Compound & Symmetry & Method & Result \\
\hline
Mn5Mg2 & R-3m & ML-r2SCAN, quasi-harmonic to first order & α_V/3 at 300 K (r2SCAN) 17.1 ppm/K \\
RhSi & Pnma & ML-r2SCAN, quasi-harmonic to first order & α_V/3 at 300 K (r2SCAN) 8.5 ppm/K \\
Ta6CN2 & P-31m & ML-r2SCAN & average linear thermal expansivity at T = 300 K 5.0 ppm/K \\
CrFe14Ge & R-3 & ML-r2SCAN & average linear thermal expansivity at T = 300 K 12.1 ppm/K \\
Ca2MgGe2O7 & P-421m & ML-r2SCAN & average linear thermal expansivity at T = 300 K 10.8 ppm/K \\
Y4IrSe3 & Cmmm & ML-r2SCAN+rVV10 & average linear thermal expansivity at T = 300 K 10.7 ppm/K \\
Mn7Ni4Al5 & P-43m & ML-r2SCAN, quasi-harmonic to first order & α_V/3 at 300 K (r2SCAN) 15.3 ppm/K \\
Co2SbO5(ORb) & Pmn21 & ML-r2SCAN, quasi-harmonic to first order & α_V/3 at 300 K (r2SCAN) 10.3 ppm/K \\
Zn4GaFe2Cu4Ge & C2/m & ML-r2SCAN, quasi-harmonic to first order & α_V/3 at 300 K (r2SCAN) 17.5 ppm/K \\
Ba2Te3Br2O4 & P31m & ML-r2SCAN & average linear thermal expansivity at T = 300 K 19.9 ppm/K \\
SrCa4P8 & C2/m & ML-r2SCAN+rVV10, quasi-harmonic to first order & α_V/3 at 300 K (r2SCAN) 11.6 ppm/K \\
Ta4Tc6Mo2C9 & Pmm2 & ML-r2SCAN, quasi-harmonic to first order & α_V/3 at 300 K (r2SCAN) 4.8 ppm/K \\